Properties predicted by machine learning for possibly hypothetical materials (not simulated directly).

When orthorhombic Ra3Pd2S in Cmmm is calculated with ML-r2SCAN meta-GGA, the estimated band gap is 0.00 eV.
When β-Al1.5In0.5O3/β-Al1.5Ga0.5O3 on β-Al1.5Ga0.5O3(−201) is calculated with an ML model of a dielectric-dependent hybrid + spin-orbit coupling (remark: this method failed a lab check), the electron barrier from the first layer into the second is 0.42 eV.
When Pd(001)/LaPO4(001) (monazite type) is calculated with ML-r2SCAN+rVV10 with HSE06 band edges, the electron barrier is 3.88 eV.
When bilayer ZrMoTeO6 is calculated with ML-r2SCAN+rVV10 (remark: this method failed a lab check), the work of separation is 0.498 J/m².
When ZnAg2SnTeS3 in P-4m2 is calculated with ML-r2SCAN and r2SCAN+rVV10, the electronic permittivity is 8.1.
We ran ML-r2SCAN+rVV10 on amorphous Ga17In24Te59 (remark: a learned potential made the glass) and found that its density is 5.56 g/cm³.
We ran ML-r2SCAN+rVV10 on K2SiF6(111)/trigonal GeO2(10-10) (remark: this method failed a lab check) and found that its work of separation is 0.29 J/m².
We ran ML-r2SCAN+rVV10 with HSE06 band edges on RbBr(110)/Te2SO7(010) and found that its valence offset (film less substrate) is 2.65 eV.
We ran ML-r2SCAN meta-GGA on trigonal SrInAlF6 in P312 (remark: without LO-TO splitting) and found that its highest zone-center phonon is 563 cm⁻¹.
We ran ML-r2SCAN with HSE06 band edges on the Ge(001)–YSi interface (remark: this method failed a lab check) and found that its electron barrier is 0.38 eV.
When a-In0.6Si0.4O1.7 in contact with GaN is calculated with ML-r2SCAN with hybrid band edges (remark: a learned potential made the glass; this method failed a lab check), the electron barrier is -0.14 eV.
We ran ML-r2SCAN meta-GGA on tetragonal Sc2Ni4ZnGe3 in P-4m2 and found that its formation energy is -0.57 eV per atom.
When triclinic La5HfNp3N11 in P1 is calculated with ML-r2SCAN meta-GGA, the plasma energy in r2SCAN is 0.61 eV.
We ran ML-r2SCAN+rVV10 on a-Si32.4B5.3O41.8N20.6 (remark: a learned potential made the glass) and found that its formation energy is -2.19 eV/atom.
We ran ML-r2SCAN+rVV10 on a-In28.3Ge5.8Ga4.7O61.2 (remark: a learned potential made the glass) and found that its Young's modulus is 104 GPa.
We ran ML-r2SCAN meta-GGA on monoclinic Nb4CuSi16Mo3 in C2/m and found that its formation energy is -0.38 eV per atom.
When a sulfur-site vacancy (V_{S}) in monoclinic BaSr2Pd4S11 in P21/m is calculated with ML-HSE06 hybrid DFT (remark: further charges may be stable), the transition level above valence band (0/-1) is 1.53 eV.
When ilmenite-type CaSnO3(10-14)/YPtSb(110) is calculated with ML-r2SCAN+rVV10 with HSE06 band edges, the valence offset (film less substrate) is -4.11 eV.
When orthorhombic CaCSiO5 in Imm2 is calculated with ML-DD-r2SCANH with spin-orbit coupling, the estimated band gap is 9.21 eV.
When Ba migration by the vacancy mechanism in KBaPaO4 in I4mm (charge: 2, path: the easiest) is calculated with ML-HSE06 on a learned potential's paths, the migration barrier is 1.51 eV.
When a cadmium self-interstitial (Cd_{i}) in orthorhombic CdCaO2 in Pna21 (at the chemical potential limit most favorable to the defect) is calculated with ML-r2SCAN with HSE06 band edges (remark: further charges may be stable), the formation energy with Fermi level in mid gap is 0.51 eV.
When hexagonal La3Au2Sb3(11-20) in P63/mmc is calculated with ML-r2SCAN meta-GGA, the adsorption energy of H by r2SCAN is -0.42 eV.
We ran ML-r2SCAN+rVV10 on rhombohedral ordered LuInTe1.6Se0.4 in R-3m and found that its electron effective mass is 0.53 electron masses.
We ran ML-r2SCAN+rVV10 on monoclinic C7H6N2S2 in P21/c and found that its formation energy is 0.06 eV per atom.